A fitted model's guesses for known or invented materials

Y6Ge2AsS3 (C2/m) was studied in ML-PBEsol, where its resistivity ρ at 300 K equals 22.3 μΩ·cm.
hafnium yttrium nitride (HfYN₂) (#166) was studied in ML-PBEsol, where its resistivity ρ at 300 K equals 10.4 μΩ·cm.
LaScTa₃Nb₁₂C₁₄ (#26) was studied in ML-r²SCAN, where its resistivity ρ at 300 K equals 68 μΩ·cm.
zirconium rhodium silicide (ZrRhSi) (#216) was studied in ML-r²SCAN, where its resistivity ρ at 300 K equals 119 μΩ·cm.
Within ML-r²SCAN, nickel zinc germanide (Ni₂Zn₃Ge) (#227) is found to have a resistivity ρ at 300 K of 17.3 μΩ·cm.
intermetallic Y₂CuAl₃ (#166) was studied in ML-r²SCAN, where its resistivity ρ at 300 K equals 22.8 μΩ·cm.
intermetallic CoPd₉Cu₂ (#123) was studied in ML-PBEsol, where its resistivity ρ at 300 K equals 9.5 μΩ·cm.
holmium magnesium germanide (Ho₂MgGe₂) (#127) was studied in ML-r²SCAN, where its resistivity ρ at 300 K equals 33.9 μΩ·cm.
Within ML-r²SCAN, YSc8InW3 (C2/c) is found to have a resistivity ρ at 300 K of 170 μΩ·cm.
BiO (C2/m) was studied in ML-r²SCAN, where its resistivity ρ at 300 K equals 48 μΩ·cm.
Within ML-r²SCAN, intermetallic PtSc₅Fe₃ (#44) is found to have a resistivity ρ at 300 K of 84 μΩ·cm.
Within ML-r²SCAN, Zr₅Si₂As₂ (#64) is found to have a resistivity ρ at 300 K of 62 μΩ·cm.
AlCd₂AgTe₆Pd₁₄ (#216) was studied in ML-r²SCAN, where its resistivity ρ at 300 K equals 62 μΩ·cm.
intermetallic Ti₂Nb₅Mo₄ (#12) was studied in ML-r²SCAN, where its resistivity ρ at 300 K equals 28.5 μΩ·cm.
hafnium aluminum oxide (Hf₃AlO) (#67) was studied in ML-r²SCAN, where its resistivity ρ at 300 K equals 38.5 μΩ·cm.
intermetallic Sc₂Ir₃In (#65) was studied in ML-r²SCAN, where its resistivity ρ at 300 K equals 8.8 μΩ·cm.
Within ML-r²SCAN, Er2W2Si2C (C2/m) is found to have a resistivity ρ at 300 K of 38.2 μΩ·cm.
Within ML-r²SCAN, lithium titanium indium nitride (Li₅Ti₁₄In₇N₈) (#160) is found to have a resistivity ρ at 300 K of 44.7 μΩ·cm.
Within ML-PBEsol with spin–orbit coupling, Lu₇Ga₅SnPt₇Au₇ (#64) is found to have a resistivity ρ at 300 K of 52 μΩ·cm.
gold vanadium carbide (Au₄VC₄) (#12) was studied in ML-PBEsol, where its resistivity ρ at 300 K equals 19.6 μΩ·cm.
Within ML-r²SCAN, La₃Ti₂B₈N (#187) is found to have a resistivity ρ at 300 K of 34.1 μΩ·cm.
zirconium niobium iron carbide (ZrNb₂Fe₂C) (#189) was studied in ML-PBEsol, where its resistivity ρ at 300 K equals 106 μΩ·cm.
Within ML-PBEsol, barium lanthanum vanadium nitride (BaLa₂VN₄) (#63) is found to have a resistivity ρ at 300 K of 104 μΩ·cm.
Within ML-r²SCAN, intermetallic Ba₃In₄Pb (#63) is found to have a resistivity ρ at 300 K of 93 μΩ·cm.
Within ML-r²SCAN, LaPt3P (P4/nmm) is found to have a resistivity ρ at 300 K of 56 μΩ·cm.
Within ML-PBEsol with spin–orbit coupling, indium gallium antimonide (InGa₂Sb₆) (#164) is found to have a resistivity ρ at 300 K of 48 μΩ·cm.
Within ML-r²SCAN, intermetallic Ir₆Al₅Bi (#189) is found to have a resistivity ρ at 300 K of 13.4 μΩ·cm.
vanadium iron cobalt silicide (VFe₉Co₂Si₄) (#166) was studied in ML-r²SCAN, where its resistivity ρ at 300 K equals 43.2 μΩ·cm.
ZnGeAsP (R3m) was studied in ML-r²SCAN, where its resistivity ρ at 300 K equals 53 μΩ·cm.
Within ML-r²SCAN, Al₅SiSe₄ (#87) is found to have a resistivity ρ at 300 K of 30.5 μΩ·cm.
Within ML-r²SCAN, rhodium germanide (RhGe₃) (#62) is found to have a resistivity ρ at 300 K of 54 μΩ·cm.
Within ML-r²SCAN, La₂In₄As₃P₃Pd₄ (#129) is found to have a resistivity ρ at 300 K of 50 μΩ·cm.